Neural-network predictions for real and hypothetical materials (not calculations).

Zr2CrNiPt2Rh2 (space group P-4m2) by ML-r2SCAN meta-GGA -> transport spin polarisation -6 %
Ba3Ta3VH8 (space group R-3m) by ML-r2SCAN meta-GGA -> transport spin polarisation -9 %
Ni2Ag3Pd6Pt6 (space group C2/m) by ML-r2SCAN meta-GGA -> transport spin polarisation 28 %
Pd8Rh2Ni (space group C2/m) by ML-r2SCAN meta-GGA -> transport spin polarisation 20 %
Y3Ti8In3SiNi (space group P1) by ML-r2SCAN meta-GGA -> transport spin polarisation 3 %
Ba2TaIr3Sb4 (space group P-4m2) by ML-r2SCAN meta-GGA -> transport spin polarisation 5 %
Fe3GaAs2 (space group R-3m) by ML-r2SCAN meta-GGA -> transport spin polarisation 43 %
Cr2Nb4S9 (space group C2/c) by ML-r2SCAN meta-GGA -> transport spin polarisation 18 %
Nb12MnPb3 (space group Pmmm) by ML-r2SCAN meta-GGA -> transport spin polarisation -2 %
Pd2NiSn (space group I-4m2) by ML-r2SCAN meta-GGA -> transport spin polarisation 31 %
CaCo4B4 (space group P42/n) by ML-r2SCAN meta-GGA -> transport spin polarisation 25 %
Nb7Al22Co28Ni (space group R-3m) by ML-r2SCAN meta-GGA -> transport spin polarisation 28 %
Y6Co5Ga (space group Immm) by ML-r2SCAN meta-GGA -> transport spin polarisation 65 %
La6MgRu2 (space group Immm) by ML-r2SCAN meta-GGA -> transport spin polarisation -1 %
GdRhHg (space group P-62m) by ML-r2SCAN meta-GGA -> transport spin polarisation 2 %
Sr3V2O7 (space group I4/mmm) by ML-r2SCAN meta-GGA -> transport spin polarisation 98 %
RuPd8 (space group I4/mmm) by ML-r2SCAN meta-GGA -> transport spin polarisation 25 %
La3Nb6V3Ga4 (space group C2/m) by ML-r2SCAN meta-GGA -> transport spin polarisation 1 %
Bi4Ir4PdRh7 (space group I-42d) by ML-r2SCAN meta-GGA -> transport spin polarisation 14 %
CaMnBN (space group P4/nmm) by ML-r2SCAN meta-GGA -> transport spin polarisation 0 %
CuTi3Ir8 (space group R3m) by ML-r2SCAN meta-GGA -> transport spin polarisation 4 %
Y3MnTi3 (space group C2/m) by ML-r2SCAN meta-GGA -> transport spin polarisation 6 %
NbNi6MoPd6Au4 (space group P3m1) by ML-r2SCAN meta-GGA -> transport spin polarisation 14 %
LiCr2Te4 (space group Fd-3m) by ML-r2SCAN meta-GGA -> transport spin polarisation 23 %
La6MgCu2 (space group Immm) by ML-r2SCAN meta-GGA -> transport spin polarisation 1 %
Rh3Co7 (space group C2/m) by ML-r2SCAN meta-GGA -> transport spin polarisation 32 %
La3Co4Si4 (space group Immm) by ML-r2SCAN meta-GGA -> transport spin polarisation 19 %
Ti3Ni2Rh4Au3 (space group P4/mmm) by ML-r2SCAN meta-GGA -> transport spin polarisation 5 %
Ba8Co2Ag11Pt4Rh8 (space group P1) by ML-r2SCAN meta-GGA -> transport spin polarisation 16 %
Sr2NiGe2 (space group C2/m) by ML-r2SCAN meta-GGA -> transport spin polarisation 10 %
CuMnSb2Te5 (space group Cmc21) by ML-r2SCAN+rVV10 -> transport spin polarisation 67 %
Bi2V3O8 (space group P6_3mc) by ML-r2SCAN+U -> transport spin polarisation 99 %